Estimated by a model fitted to DFT

formula	method	remark	interfacial work of separation [J/m²]
Fd-3m YIr2(111) on P-6m2 GaSe(0001)	estimated r2SCAN+rVV10	this method failed a lab check: work of separation	1.5
TaNi2(001) (I4/mmm)/BaMg2P2(0001) (P-3m1)	estimated r2SCAN+rVV10	this method failed a lab check: work of separation	2.2
SrPd2(100) (Fd-3m)/Zr2InN(0001) (P6_3/mmc)	estimated r2SCAN+rVV10	-	3.3
V(110) (Im-3m)/Cu(110) (Fm-3m)	estimated r2SCAN+rVV10	-	4.1
PaN(100) (Fm-3m)/SrSiO3(100) (C2/c)	estimated r2SCAN+rVV10	this method failed a lab check: work of separation	1
Dy2O3(110) (Ia-3)/GaP(110) (F-43m)	estimated r2SCAN+rVV10	-	1.4
C(111) (Fd-3m)/AgTcO4(101) (I4_1/a)	estimated r2SCAN+rVV10	-	2
Ge(110) (Fd-3m)/CoAl2O4(110) (Fd-3m)	estimated r2SCAN+rVV10	-	1.4
NbGa3(001) (I4/mmm)/La(0001) (P6_3/mmc)	estimated r2SCAN+rVV10	-	2.6
Fm-3m Au(100) on P-3m1 Ag2F(10-10)	estimated r2SCAN+rVV10	-	1.8
TiS3(001) (P2_1/m)/LiOH(001) (P4/nmm)	estimated r2SCAN+rVV10	-	0.2
Co(0001) on a Mo-terminated Mo2B(001) substrate	estimated r2SCAN+rVV10	this method has passed no lab check, and failed one on pairs that react	5
Ta(110) (Im-3m)/MgAl2Se4(0001) (R-3m)	estimated r2SCAN+rVV10	this method failed a lab check: work of separation	0.9
P63/mmc PtSn(10-10) on C2/m Pt3Si(10-1)	estimated r2SCAN+rVV10	-	2.6
SrTl(100) (Pm-3m)/LaPd3(100) (Pm-3m)	estimated r2SCAN+rVV10	-	2.9
TaN(11-20) (P-62m)/RbLaS2(10-14) (R-3m)	estimated r2SCAN+rVV10	this method failed a lab check: work of separation	0.8
P6/mmm ZrB2(10-11) on Pm-3m FeNi3(100)	estimated r2SCAN+rVV10	-	4.2
Ta(110) on an Y2SiO5(001) substrate	estimated r2SCAN+rVV10	this method failed a lab check: a work of adhesion's change between two substrates	1.4
LaRh2(110) (Fd-3m)/La2Si2O7(011) (P2_1/c)	estimated r2SCAN+rVV10	this method failed a lab check: work of separation	1.6
PdGa(110) (P2_13)/MgO(100) (Fm-3m)	estimated r2SCAN+rVV10	this method failed a lab check: work of separation	0.6
Pd3Te2(021) (Cmcm)/YSF(0001) (P6_3/mmc)	estimated r2SCAN+rVV10	this method failed a lab check: work of separation	0.5
Pt(110) (Fm-3m)/Si(110) (Fd-3m)	estimated r2SCAN+rVV10	this method failed a lab check: work of separation	4.7
SrPd5(10-10) (P6/mmm)/NdCd(100) (Pm-3m)	estimated r2SCAN+rVV10	-	4.1
Pd3Te2(021) (Cmcm)/Au(100) (Fm-3m)	estimated r2SCAN+rVV10	-	2